ML estimates for possibly hypothetical materials (not calculations)

Bi(0001)/1L-WS2 was studied in ML-r2SCAN+rVV10 with HSE06 band edges (remark: this method failed a lab check), where its φ_Bn equals 0.3 eV.

Within ML-r2SCAN+rVV10, CsCuBr3 (P6122) is found to have an estimated bandgap of 0.5 eV.

Within ML-r2SCAN+rVV10, ZnSb2F8 (C2/m) is found to have a hole mass of 2.6 m_e.

K2MnF6 (P21) was studied in ML-r2SCAN+U, where its CBM effective mass equals 13 m_e.